# Neural-network predictions for known or invented materials (not calculations)

Within ML-r²SCAN, CaTi₃Zn₃Pd₆ in P6/mmm, no. 191 is found to have a resistivity times mean free path along worst axis of 21.2 ×10⁻¹⁶ Ω m².
Sc₆PtAu₅ in Immm, no. 71 was studied in ML-r²SCAN, where its resistivity times mean free path along worst axis equals 13.2 ×10⁻¹⁶ Ω m².
Within ML-r²SCAN, Hf₄Mg₃Pt in Pm, no. 6 is found to have a resistivity times mean free path along worst axis of 36.7 ×10⁻¹⁶ Ω m².
Within ML-r²SCAN, Y2FeMg in P4/mmm is found to have a resistivity times mean free path along worst axis of 22.7 ×10⁻¹⁶ Ω m².
Within ML-r²SCAN, YRh2Mg4 in P42/mnm is found to have a resistivity times mean free path along worst axis of 19.0 ×10⁻¹⁶ Ω m².
Zr₄TaPd₃ in I4/mmm, no. 139 was studied in ML-r²SCAN, where its resistivity times mean free path along worst axis equals 17.0 ×10⁻¹⁶ Ω m².
La2Co3PdP4 in P-4m2 was studied in ML-r²SCAN, where its resistivity times mean free path along worst axis equals 45.8 ×10⁻¹⁶ Ω m².
Within ML-r²SCAN, CuRhVTe4 in Imma is found to have a resistivity times mean free path along worst axis of 51 ×10⁻¹⁶ Ω m².
CaGe5Ga4 in P4/mmm was studied in ML-r²SCAN, where its resistivity times mean free path along worst axis equals 79 ×10⁻¹⁶ Ω m².
Within ML-r²SCAN, LaCo₂Zn₂B in R32, no. 155 is found to have a resistivity times mean free path along worst axis of 44.9 ×10⁻¹⁶ Ω m².
Ba₂Mg₂Pd in C2/c, no. 15 was studied in ML-r²SCAN, where its resistivity times mean free path along worst axis equals 38.6 ×10⁻¹⁶ Ω m².
Within ML-r²SCAN, ZrAl4 in Pnma is found to have a resistivity times mean free path along worst axis of 24.1 ×10⁻¹⁶ Ω m².
ScRh in Cmcm, no. 63 was studied in ML-r²SCAN, where its resistivity times mean free path along worst axis equals 41.8 ×10⁻¹⁶ Ω m².
La₆InCoGe in P1̄, no. 2 was studied in ML-r²SCAN, where its resistivity times mean free path along worst axis equals 45.5 ×10⁻¹⁶ Ω m².
Within ML-r²SCAN, YScPt₂Ga₂ in P3̄m1, no. 164 is found to have a resistivity times mean free path along worst axis of 14.2 ×10⁻¹⁶ Ω m².
Within ML-r²SCAN, Ca₄La₉Zn₆Au in P2, no. 3 is found to have a resistivity times mean free path along worst axis of 56 ×10⁻¹⁶ Ω m².